Rough figures, taken from calculations and perturbed at random

baddeleyite-type HfO₂, Zr–Cu complex (Zr_Hf–Cuᵢ) by approximate DFT-HSE06 → (3+/2+) charge transition level above the VBM 0.52 eV
cubic diamond (C), B–Si complex (BC–SiC) by approximate DFT-HSE06 → (0/-) charge transition level above the VBM 1.47 eV